Estimates from a network trained on simulations for known or invented materials

UTl2Te2O8 (P-1, #2); ML-r2SCAN; effective hole mass 3.2 m₀
AlZnCuSe3 (C2221, #20); ML-r2SCAN; electron effective mass 0.16 m₀
Ba0.5Ca0.5HfO3/KTaO3 heterojunction on a (001) SrZrO3 substrate; an ML model of a dielectric-dependent hybrid + SOC (remark: this method failed a lab check); ΔE_v (Ba0.5Ca0.5HfO3 relative to KTaO3) -0.5 eV
HfGdKO4 (Pnma, #62), V_Hf migration, ion charge: 2, path: the easiest; ML-r2SCAN on a learned potential's paths; E_m 2.6 eV
CaZnS2 (P63mc), S migration by the vacancy mechanism, charge: -2, path: the easiest; ML-HSE06 on a learned potential's paths; E_m 0.9 eV
GaP (F-43m, #216), Si_Ga center; an ML model of the study of a defect (r2SCAN, against HSE06's band edges) (remark: further charges may be stable); defect formation energy (DFE) with E_F at the center of the band gap, under defect-favoring growth conditions 0.3 eV
Au14Ni28Cu7Ga3Ti7 (C2/m, #12); ML-r2SCAN; plasma energy 2.8 eV
Y2Te3 (1 0 0) (Fddd, #70); ML-r2SCAN+rVV10; ionization energy 5.2 eV
Cs2Ca2Sn8Te11Se3 (Pbca), Ca on Te's site; ML-HSE06 (remark: further charges may be stable); (0/+1) defect level above the top of the valence band 0.6 eV
TaInO4 (Pnc2, #30), V_O center; ML-HSE06 (remark: further charges may be stable); (0/+1) defect level above the top of the valence band 3.4 eV
amorphous SiO2 covered by largely disordered Hf3Pt; ML-r2SCAN (remark: a learned potential made the glass); unrelaxed work of adhesion 3.4 J m⁻²
Ge in Ni at 750 K; ML-r2SCAN; ΔG_seg (bulk → GB) -0.4 eV
Dy2Ge2O7 (P43212, #96); ML-r2SCAN; mean linear CTE at 300 K 4 10⁻⁶/K
amorphous SiO2/HfO2 stack with an oxide layer whose cations are 50% aluminum and 50% lutetium at a combined areal density of 3.6×10¹⁴ cm⁻²; ML-r2SCAN (remark: a learned potential made the glass; this method failed a lab check; the HfO2 is largely crystalline); Vth change -0.09 V
InAuSr4 (1 1 0) (C2/c, #15); ML-RPBE; RPBE adsorption energy of N -0.5 eV
ScPd2Ga/ZnO(0001); ML-r2SCAN; interface energy per unit area -2.6 J m⁻²
Sn6Te2SeBr6 (R-3m, #166); ML-r2SCAN; effective hole mass 0.5 m₀
1L MoSe2 contacted by CoSi2(110); ML-r2SCAN+rVV10 with HSE06 band edges (remark: this method failed a lab check); n-type SBH 0.7 eV
YRaTe2 (R-3m, #166); ML-r2SCAN; bulk modulus B_0 44 GPa
OsCa2NaO6 (P21, #4); ML-HSE06; estimated bandgap energy 1.3 eV
Ga5La3O12 (Ia-3d, #230); ML-HSE06; estimated bandgap energy 4.8 eV
Zr39Hf29Ca17Cu15 amorphous alloy; ML-r2SCAN (remark: a learned potential made the glass; the modulus is about 15% above a fully relaxed glass's); E 51 GPa
Zn4SiN4 (P21/m); ML-r2SCAN; electron effective mass 0.23 m₀
HfPdIn (P-62c); ML-r2SCAN; plasma energy 1.7 eV